ML estimates for possibly hypothetical materials.

[ML-optB86b-vdW] Y₂₀Zn₂Rh₃Se₁₄ (space group I4/mmm): predicted bandgap energy = 0.0 eV
[ML-r²SCAN] Sr₂Pd₃Si₅ (space group Ibam), (021)-oriented surface: specific surface energy = 1.0 J/m²
[ML-r2SCAN+rVV10] PbMg23Zn8S32 (space group P-42m): conduction-band effective mass = 0.4 m₀
[ML-r2SCAN, quasi-harmonic to first order] NbGa₃ (space group Immm): mean linear thermal expansion coefficient at 300 K from r2SCAN = 11 ppm/°C
[ML-r²SCAN] VFePd14 (space group P4/mmm), (201) surface: WF = 4.9 eV
[ML-r2SCAN+rVV10 with HSE06 band edges] WSi₂(001) (I4/mmm) on a ZnIn₂Te₄(001) (I4̄) substrate, fit 2 (remark: this method failed a lab check): electron barrier height = 0.6 eV
[ML-SCAN] GaSnNbO₆ (space group P4₂nm): predicted bandgap energy = 2.5 eV
[ML-HSE] Ca₂VTeO₆ (space group P2₁/c), (010)-oriented surface, from the bulk band edges: E_vac − E_VBM = 5.5 eV
[ML-HSE] AgNa2BO3 (space group P21/c), N on O's site (remark: further charges may be stable): (-/0) CTL above the VBM = 2.0 eV
[ML-r2SCAN with HSE06 band edges] Ca3GeO (space group Pm-3m), F on O's site, in the growth that favours it most (remark: further charges may be stable): defect formation energy at mid-gap = 0.5 eV
[ML-r2SCAN+rVV10] P4/mcc NbTe4(100) on P42/nmc HfO2(001), fit 2 (remark: this method failed a lab check): work of interfacial separation = 0.3 J/m²
[ML-r2SCAN+rVV10] non-crystalline Si-B-O-N (cation ratio Si:B = 83:17, N/(N+O) = 0.31) (remark: a learned potential made the glass): formation energy relative to the pure elements = -2.2 eV/atom
[ML-r²SCAN] non-crystalline Si-Y-O-N (cation ratio Si:Y = 65:35, N/(N+O) = 0.58) (remark: a learned potential made the glass): zero-frequency dielectric constant = 12
[ML-r²SCAN] Y₃InS₆ (space group R3) (remark: without LO-TO splitting): maximum zone-center phonon frequency (no LO-TO splitting) = 323 cm-1
[ML-r²SCAN] non-crystalline Ti–N (71 at.% Ti and 29 at.% N) (remark: a learned potential made the glass; the modulus is about 15% above a fully relaxed glass's): E = 177 GPa
[ML-HSE] Al₂(SeO₄)₃ (space group R3̄): high-frequency relative permittivity = 2.6
[ML-r2SCAN+rVV10] ordered Cd₂SiTe₀.₅Se₃.₅ (space group P2₁), single Te ↔ Cd site swap, charge: 0: energy cost of swapping two nearby atoms = 2.8 eV
[ML-r2SCAN+rVV10] V₂WTe₆ (space group C2/m), (110)-oriented surface: WF = 4.9 eV
[ML-r2SCAN+rVV10] CsGdSeS (space group Pnma): hole effective mass = 1.0 m₀
[ML-r2SCAN+U, with HSE06's ε∞] TlAs(SO₄)₂ (space group C2/m): static k value = 15
[ML-HSE] YScNi2Bi2 (space group C2/c), Sc vacancy (remark: further charges may be stable): (0/+) CTL above the VBM = 0.0 eV
[ML-HSE06 + SOC] junction between In₀.₅₆₂₅Ga₀.₄₃₇₅As and Al₀.₅Ga₀.₅P₀.₂₅Sb₀.₇₅, pseudomorphic on In₀.₃₁₂₅Al₀.₆₈₇₅As(001) (remark: this method failed a lab check): conduction band offset ΔE_c (positive if lower in In₀.₅₆₂₅Ga₀.₄₃₇₅As) = 0.8 eV
[ML-r²SCAN] Rb₂Ni₂PtSe₄ (space group Fmmm): high-frequency dielectric constant ε_∞ (r2SCAN) = 7.3
[ML-r²SCAN] stannite Cu₂HgSnS₄, neutral Hg vacancy, Hg-rich: energy of formation = 1.0 eV
[ML-r²SCAN] LaNi₄Pt (space group Cmmm): plasma frequency ω_p = 3.9 eV
[ML-r²SCAN] HfZrCTe (space group P-6m2): predicted bandgap energy = 0.0 eV
[ML-r²SCAN] Ca₂LaNbNi₇Pt₃ (space group Pm): plasma frequency ω_p = 2.6 eV
[ML-r²SCAN] Nb₃Ga₂ contact to BeTe(001): interfacial energy = 1.2 J/m²
[ML-r²SCAN] non-crystalline Y-Mg-Hf-La-O-N (cation ratio Y:Mg:Hf:La = 36:29:26:9, N/(N+O) = 0.34) (remark: a learned potential made the glass): zero-frequency dielectric constant = 20
[ML-r²SCAN] non-crystalline Ti₀.₅₆Si₀.₂₇Al₀.₁₇Ox (remark: a learned potential made the glass): energy of formation (E_form) = -3.0 eV/atom
[ML-r2SCAN+rVV10 with HSE06 band edges] CsAg₂TaS₄ (space group Ama2), Ta vacancy, optimal growth conditions for forming the defect (remark: further charges may be stable): defect formation energy at mid-gap = 2.1 eV
[ML-r2SCAN with HSE06's shift] non-crystalline Al-Zr-O-N (cation ratio Al:Zr = 56:44, N/(N+O) = 0.39) (remark: a learned potential made the glass; this method failed a lab check): predicted Tauc bandgap E_g = 3.7 eV